* amorphous Y73Si13Ta14 oxide: ML-hybrid DFT (HSE06) (remark: a learned potential made the glass) predicted band gap including tail states 5.10 eV
* a-As8Se77Te15: ML-r2SCAN+D3 (remark: a learned potential made the glass) predicted gap without tail states 1.34 eV
* amorphous Ge55Ti45 oxide: ML-hybrid DFT (HSE06) (remark: a learned potential made the glass) predicted band gap including tail states 4.42 eV
* amorphous As55Mg24Sc21 oxynitride with 9% N: ML-DFT (r2SCAN) (remark: a learned potential made the glass) predicted band gap including tail states 3.20 eV
* amorphous S24Si6Se70: ML-hybrid DFT (HSE06) (remark: a learned potential made the glass) predicted gap without tail states 2.50 eV
* a-Mg0.37Ge0.34Y0.29O1.485: ML-hybrid DFT (HSE06) (remark: a learned potential made the glass) predicted band gap including tail states 4.82 eV
* a-Si0.88Sc0.12O1.94: ML-DFT (r2SCAN) (remark: a learned potential made the glass) predicted band gap including tail states 4.73 eV
* a-SiO2–Ta2O5–Y2O3 (94.7 mol% SiO2, 3.2 mol% Ta2O5, 2.1 mol% Y2O3): ML-hybrid DFT (HSE06) (remark: a learned potential made the glass) predicted band gap including tail states 5.89 eV
* a-As15Se62Te23: ML-r2SCAN+D3 (remark: a learned potential made the glass) predicted gap without tail states 1.29 eV
* a-Ga24S28Sc15Te33: ML-hybrid DFT (HSE06) (remark: a learned potential made the glass) predicted gap without tail states 2.09 eV
* amorphous Se38La32Ta30 oxynitride with 39% N: ML-DFT (r2SCAN) (remark: a learned potential made the glass) predicted band gap including tail states 2.49 eV
* amorphous Mg50Y36Si14 oxide: ML-hybrid DFT (HSE06) (remark: a learned potential made the glass) predicted band gap including tail states 4.96 eV
* a-Mg0.56Si0.37Al0.05Ti0.02O1.415: ML-hybrid DFT (HSE06) (remark: a learned potential made the glass) predicted band gap including tail states 5.11 eV
* a-As37Te63: ML-hybrid DFT (HSE06) (remark: a learned potential made the glass) predicted gap without tail states 1.28 eV
* amorphous Ge85Sc15 oxide: ML-hybrid DFT (HSE06) (remark: a learned potential made the glass) predicted band gap including tail states 4.73 eV
* amorphous Si85Mg9Y6 oxynitride with 37% N: ML-DFT (r2SCAN) (remark: a learned potential made the glass) predicted band gap including tail states 3.52 eV
* a-Sr0.6Al0.32Si0.08O1.24: ML-DFT (r2SCAN) (remark: a learned potential made the glass) predicted band gap including tail states 3.56 eV
* a-As9S21Se21Si49: ML-r2SCAN+D3 (remark: a learned potential made the glass) predicted gap without tail states 1.93 eV
* a-Si0.79Y0.21OxNy (N/(N+O) = 0.34): ML-hybrid DFT (HSE06) (remark: a learned potential made the glass) predicted band gap including tail states 4.56 eV
* a-Al0.37Si0.38Ti0.19Y0.06O1.785: ML-hybrid DFT (HSE06) (remark: a learned potential made the glass) predicted band gap including tail states 4.54 eV
* a-Se72Si28: ML-hybrid DFT (HSE06) (remark: a learned potential made the glass) predicted gap without tail states 2.88 eV
* a-Al0.42La0.32Si0.26O1.63: ML-DFT (r2SCAN) (remark: a learned potential made the glass) predicted band gap including tail states 4.34 eV
* amorphous As33Sb17Si9S34Te7: ML-hybrid DFT (HSE06) (remark: a learned potential made the glass) predicted gap without tail states 1.96 eV
* amorphous S75Sr25 oxide: ML-DFT (r2SCAN) (remark: a learned potential made the glass) predicted band gap including tail states 4.17 eV